Properties predicted by machine learning for materials that may not exist (not first-principles results)

Sc2RuSiN (space group C2) by ML-DFT-HSE06 -> estimated bandgap energy 0.00 eV